# Approximate values from a learned model for materials that may not exist (not simulated directly)

As4Be2SiSn (I-4), P substitutional on Si (P_{Si}) by ML-DFT-HSE06 (remark: further charges may be stable) => (+/0) CTL above the VBM 1.11 eV
Al2Ca5N8Si2 (Pbcn), Si on the Ca site (Si_{Ca}) by ML-r²SCAN with HSE06 band edges (remark: further charges may be stable) => (+/0) CTL above the VBM 2.51 eV
Al2SiTe (I-42d), Pd on Al's site by ML-DFT-HSE06 (remark: further charges may be stable) => (+/0) CTL above the VBM 0.21 eV
BaLi2Te2 (P-3m1), Te on the Ba site (Te_{Ba}) by ML-r²SCAN+rVV10 with HSE06 band edges (remark: further charges may be stable) => (+/0) CTL above the VBM 0.60 eV
thallium indium disulfide (TlInS2) (I-42d), interstitial In (In_{i}) by ML-r²SCAN+rVV10 with HSE06 band edges (remark: further charges may be stable) => (+/0) CTL above the VBM 2.07 eV
silver gallium diselenide (AgGaSe2) (I-42d), interstitial Ag (Ag_{i}) by ML-DFT-HSE06 (remark: further charges may be stable) => (+/0) CTL above the VBM 1.43 eV
BaCu2GeSe4 (P3_121), La substitutional on Ba (La_{Ba}) by ML-DD-RSH-CAM (remark: further charges may be stable) => (+/0) CTL above the VBM 2.09 eV
MgSnAs2 (I-42d), In on Sn's site by ML-DD-RSH-CAM (remark: further charges may be stable) => (+/0) CTL above the VBM 0.05 eV
Ba2SrWO6 (R-3), interstitial H by ML-r²SCAN with HSE06 band edges (remark: further charges may be stable) => (+/0) CTL above the VBM 3.81 eV
AlGa2Rh3Se9 (P1), Se on the Rh site (Se_{Rh}) by ML-r²SCAN with HSE06 band edges (remark: further charges may be stable) => (+/0) CTL above the VBM 0.64 eV
As2BaSr2 (Cmc2_1), interstitial Ba (Ba_{i}) by ML-r²SCAN+rVV10 with HSE06 band edges (remark: further charges may be stable) => (+/0) CTL above the VBM 1.60 eV
O8Sr6Zr (Fm-3m), Ge substitutional on O (Ge_{O}) by ML-DFT-HSE06 (remark: further charges may be stable) => (+/0) CTL above the VBM 3.17 eV
Sr3AlN3 (P21/c), N on Sr's site by ML-r²SCAN with HSE06 band edges (remark: further charges may be stable) => (+/0) CTL above the VBM 0.91 eV
Ru2SSeTe2 (P2_1), Nb substitutional on Se (Nb_{Se}) by ML-DFT-HSE06 (remark: further charges may be stable) => (+/0) CTL above the VBM 0.63 eV
stannic oxide (SnO2) (P4_2/mnm), Nb substitutional on Sn (Nb_{Sn}) by ML-DFT-HSE06 (remark: further charges may be stable) => (+/0) CTL above the VBM 2.72 eV
CaGeMg (Pnma), Pm substitutional on Ca (Pm_{Ca}) by ML-DFT-HSE06 (remark: further charges may be stable; 4f levels left out) => (+/0) CTL above the VBM 0.26 eV
GeO4Ti (Cmmm), H in an interstitial position (H_{i}) by ML-DD-RSH-CAM (remark: further charges may be stable) => (+/0) CTL above the VBM 3.47 eV
1:2 ordered perovskite barium magnesium niobate, La substitutional on Ba (La_{Ba}) by ML-r²SCAN with HSE06 band edges (remark: further charges may be stable) => (+/0) CTL above the VBM 3.97 eV
Ca2O7Si2Sr (Cmcm), Al substitutional on Si (Al_{Si}) by ML-DFT-HSE06 (remark: further charges may be stable) => (+/0) CTL above the VBM 0.42 eV
Ba2S4Ti (Pnma), Nb substitutional on Ti (Nb_{Ti}) by ML-DD-RSH-CAM (remark: further charges may be stable) => (+/0) CTL above the VBM 2.65 eV
Ca2GeSiN4 (I-4), Sb on Ge's site by ML-r²SCAN with HSE06 band edges (remark: further charges may be stable) => (+/0) CTL above the VBM 3.41 eV
CaMg3SiN4 (I41/a), Nd on Mg's site by ML-DFT-HSE06 (remark: further charges may be stable; 4f levels left out) => (+/0) CTL above the VBM 3.42 eV
Al2Ca3O12Si3 (Ia-3d), Ti substitutional on Al (Ti_{Al}) by ML-DFT-HSE06 (remark: further charges may be stable) => (+/0) CTL above the VBM 3.79 eV
zinc diselenite (ZnSe2O5) (Pbcn), Al substitutional on Zn (Al_{Zn}) by ML-r²SCAN with HSE06 band edges (remark: further charges may be stable) => (+/0) CTL above the VBM 2.83 eV